Approximate values from a learned model for known or invented materials.

With ML-r2SCAN+rVV10 with HSE06 band edges, we obtain for F-43m ZnSe(110) on Pnnm OsAs2(001), fit 2 a valence-band edge of ZnSe above that of OsAs2 of -0.76 eV. Calculations on the (001) surface of Cu2Ta4O11 (space group C2221) (from the bulk band edges) with ML-HSE06 yield an IP of 7.62 eV.